Values estimated by a neural network for possibly hypothetical materials (not first-principles results)

With ML-r2SCAN, we obtain for Ca7CuNiP in C2 a formation energy of -0.29 eV per atom.
Calculations on monolayer InSe on graphite with ML-r²SCAN+rVV10 with HSE06 band edges (remark: this method failed a lab check) yield an electron barrier of 0.45 eV.
Calculations on the TiN(100)–single-layer GaSe interface with ML-r²SCAN+rVV10 with HSE06 band edges (remark: this method failed a lab check) yield an electron barrier of 0.26 eV.
Calculations on Mg5Mn2NiSn2Se8S4 in P1, No. 1 with ML-r²SCAN+rVV10 yield a bulk modulus of 48.1 GPa.
Calculations on K3Sc5SiSnSe13 in P1, No. 1 with ML-r²SCAN+rVV10 yield a bulk modulus of 31.1 GPa.
With ML-r2SCAN, we obtain for Ni4Pt15Sn in P4/mmm a plasma frequency of 4.09 eV.
With ML-r2SCAN, we obtain for Nb3MnN in Cmcm a resistivity at 300 K of 71 μΩ cm.
With ML-r²SCAN+rVV10, we obtain for I4/mmm In(101) on R-3m YOF(0001) (remark: this method failed a lab check) a work of separation of 0.31 J/m².
Calculations on As on the O site (As_{O}) in BaSr3Cd9Pb3O16 in P-1, No. 2 with ML-HSE06 (remark: further charges may be stable) yield a transition level above valence band (+1/0) of 1.18 eV.
With ML-r2SCAN, we obtain for BGeCN in P3m1, No. 156 a formation energy of -0.34 eV per atom.
With ML-r2SCAN, we obtain for amorphous Si46B46Ge8 oxide (remark: a learned potential made the glass) a static dielectric constant of 3.73.
With ML-r2SCAN, we obtain for amorphous W41Ta59 (remark: a learned potential made the glass) a density of 16.40 g/cm³.
With ML-HSE06, we obtain for Ce2ZrO6 in C2/c, No. 15 an estimated band gap of 3.57 eV.
Calculations on the interchange of one Ni atom and one Pd atom in NiPd in P4/mmm, No. 123 (charge: 0) with ML-r2SCAN yield an energy to exchange two nearby atoms of 0.17 eV.
With ML-r2SCAN, we obtain for ZrZn3 in Pm-3m, No. 221 (remark: without LO-TO splitting) a highest zone-center phonon frequency of 220 cm⁻¹.
Calculations on a dilute P impurity in Re in I4/mmm, No. 139 with ML-r2SCAN yield a heat of solution from its element of 0.70 eV.
With ML-r²SCAN+rVV10, we obtain for amorphous Zn0.72Ge0.25In0.03O1.27 (remark: a learned potential made the glass) a Young's modulus of 85 GPa.
Calculations on the RhTe2–single-layer WSSe (Se side down) interface with ML-r²SCAN+rVV10 yield a unrelaxed work of separation of 0.31 J/m².
With ML-r²SCAN+rVV10, we obtain for NpI4Br3F16 in Cc, No. 9 an estimated band gap of 1.25 eV.
With ML-r2SCAN, we obtain for the GdSi/ZnO(10-10) interface an interface energy of -2.17 J/m².
Calculations on H27C31N9O3 in R3c, No. 161 with ML-HSE06 yield a static dielectric constant of 3.62.
With ML-r2SCAN, we obtain for ThCu2Sn in C2, No. 5 a bulk modulus of 105 GPa.
Calculations on the N-terminated tungsten carbide-structured TaN(10−12)/RuAl(110) interface with ML-r²SCAN+rVV10 (remark: this method failed a lab check) yield a work of separation of 2.80 J/m².
With ML-r²SCAN+rVV10 with HSE06 band edges, we obtain for the P6_3mc ZnO(11-20)/P-3m1 SrMg2Sb2(10-11) interface, lattice match 2 a valence offset (film less substrate) of -2.41 eV.
Calculations on NiRu3Sb12 in I4/m, No. 87 with ML-r²SCAN+rVV10 yield an estimated band gap of 0.00 eV.
With ML-r²SCAN with HSE06's shift, we obtain for amorphous Al0.4Hf0.36Ba0.24O1.56 (remark: a learned potential made the glass; this method failed a lab check) an estimated Tauc gap of 5.62 eV.
Calculations on monolayer TiS3 on Ca2N with ML-r²SCAN+rVV10 with HSE06 band edges (remark: this method failed a lab check) yield an electron barrier of 0.13 eV.
Calculations on amorphous In0.77Ti0.14Ge0.09O1.61 with ML-r2SCAN (remark: a learned potential made the glass) yield a static dielectric constant of 17.0.
With ML-HSE06+D3, we obtain for Pd8SiS15O40 in P1 an estimated band gap of 2.40 eV.
With an ML model of a learned potential, we obtain for amorphous Ga0.58Al0.42O1.5 a density of 3.78 g/cm³.
With ML-r2SCAN, we obtain for amorphous Sb54Y46 oxide (remark: a learned potential made the glass) a formation energy of -2.60 eV/atom.
With ML-r2SCAN, we obtain for Ta2MgAl3 (20-21) in P6_3/mmc, No. 194 a work function of 4.12 eV.